{"compound": "HfGe2N4", "space_group": "P63/mmc", "system": "N on Ge's site", "method": "ML-HSE06 hybrid DFT", "remark": "further charges may be stable", "transition level ε(+1/0) measured from the VBM [eV]": 1.10}
{"compound": "dicalcium silicate", "space_group": "No. 14", "system": "sulfur replacing oxygen", "method": "ML-r2SCAN with HSE06 band edges", "remark": "further charges may be stable", "transition level ε(+1/0) measured from the VBM [eV]": 1.39}
{"compound": "SrAg2SiSe4", "space_group": "No. 40", "system": "silicon vacancy defect", "method": "ML-r2SCAN with HSE06 band edges", "remark": "further charges may be stable", "transition level ε(+1/0) measured from the VBM [eV]": 0.13}
{"compound": "NaTl2AgF8", "space_group": "No. 4", "system": "fluorine vacancy defect", "method": "ML-r2SCAN+rVV10 with HSE06 band edges", "remark": "further charges may be stable", "transition level ε(+1/0) measured from the VBM [eV]": 1.45}
{"compound": "HgZn4Te5", "space_group": "No. 119", "system": "interstitial tellurium", "method": "ML-r2SCAN with HSE06 band edges", "remark": "further charges may be stable", "transition level ε(+1/0) measured from the VBM [eV]": 0.33}
{"compound": "SrSc2Bi6As4O23", "space_group": "No. 53", "system": "interstitial oxygen", "method": "ML-r2SCAN with HSE06 band edges", "remark": "further charges may be stable", "transition level ε(+1/0) measured from the VBM [eV]": 0.95}
{"compound": "CdGeAsP", "space_group": "No. 9", "system": "bismuth replacing germanium", "method": "ML-HSE06 hybrid DFT", "remark": "further charges may be stable", "transition level ε(+1/0) measured from the VBM [eV]": 0.88}
{"compound": "Zr3SiO8", "space_group": "No. 121", "system": "chromium replacing zirconium", "method": "ML-HSE06 hybrid DFT", "remark": "further charges may be stable", "transition level ε(+1/0) measured from the VBM [eV]": 1.25}
{"compound": "TiSi8N12", "space_group": "No. 6", "system": "titanium-on-nitrogen antisite defect", "method": "ML-r2SCAN with HSE06 band edges", "remark": "further charges may be stable", "transition level ε(+1/0) measured from the VBM [eV]": 2.77}
{"compound": "CaB4S7", "space_group": "No. 31", "system": "holmium replacing calcium", "method": "ML-HSE06 hybrid DFT", "remark": "further charges may be stable; 4f levels left out", "transition level ε(+1/0) measured from the VBM [eV]": 2.97}
{"compound": "RbLi2BS3", "space_group": "No. 59", "system": "sulfur vacancy defect", "method": "ML-r2SCAN with HSE06 band edges", "remark": "further charges may be stable", "transition level ε(+1/0) measured from the VBM [eV]": 1.83}
{"compound": "cesium borohydride", "space_group": "No. 137", "system": "interstitial boron", "method": "ML-HSE06 hybrid DFT", "remark": "further charges may be stable", "transition level ε(+1/0) measured from the VBM [eV]": 4.86}
{"compound": "Sc2O2Se", "space_group": "P63/mmc", "system": "interstitial Se", "method": "ML-r2SCAN with HSE06 band edges", "remark": "further charges may be stable", "transition level ε(+1/0) measured from the VBM [eV]": 0.50}
{"compound": "SrBi2O4", "space_group": "No. 12", "system": "interstitial strontium", "method": "ML-HSE06 hybrid DFT", "remark": "further charges may be stable", "transition level ε(+1/0) measured from the VBM [eV]": 3.53}
{"compound": "SrCo2O4", "space_group": "R3c", "system": "Co on Sr's site", "method": "ML-r2SCAN with HSE06 band edges", "remark": "further charges may be stable", "transition level ε(+1/0) measured from the VBM [eV]": 1.10}
{"compound": "BaLa2In2O7", "space_group": "No. 136", "system": "fluorine replacing oxygen", "method": "ML-HSE06 hybrid DFT", "remark": "further charges may be stable", "transition level ε(+1/0) measured from the VBM [eV]": 4.06}
{"compound": "Cu2HgIn2S5", "space_group": "No. 8", "system": "europium replacing mercury", "method": "ML-HSE06 hybrid DFT", "remark": "further charges may be stable", "transition level ε(+1/0) measured from the VBM [eV]": 0.27}
{"compound": "CuInHfSe3", "space_group": "Cmcm", "system": "I on Se's site", "method": "ML-HSE06 hybrid DFT", "remark": "further charges may be stable", "transition level ε(+1/0) measured from the VBM [eV]": 0.98}
{"compound": "zinc cyanamide", "space_group": "No. 33", "system": "zinc vacancy defect", "method": "ML-HSE06 hybrid DFT", "remark": "further charges may be stable", "transition level ε(+1/0) measured from the VBM [eV]": 0.64}
{"compound": "olivine-type Mg2GeSe4", "system": "ruthenium replacing germanium", "method": "ML-DD-RSH-CAM", "remark": "further charges may be stable", "transition level ε(+1/0) measured from the VBM [eV]": 1.07}
{"compound": "In6Si3Se5S10", "space_group": "No. 14", "system": "selenium vacancy defect", "method": "ML-HSE06 hybrid DFT", "remark": "further charges may be stable", "transition level ε(+1/0) measured from the VBM [eV]": 1.13}
{"compound": "magnesium azide", "space_group": "No. 14", "system": "oxygen replacing nitrogen", "method": "ML-HSE06 hybrid DFT", "remark": "further charges may be stable", "transition level ε(+1/0) measured from the VBM [eV]": 1.87}
{"compound": "Cs4Ac3BiS8", "space_group": "R-3m", "system": "Ce on Bi's site", "method": "ML-r2SCAN with HSE06 band edges", "remark": "further charges may be stable", "transition level ε(+1/0) measured from the VBM [eV]": 1.49}
{"compound": "zinc azide", "space_group": "No. 14", "system": "carbon replacing nitrogen", "method": "ML-HSE06 hybrid DFT", "remark": "further charges may be stable", "transition level ε(+1/0) measured from the VBM [eV]": 0.64}